triclinic ScSeO [No. 2] by ML-r2SCAN → hole mass 0.65 m_e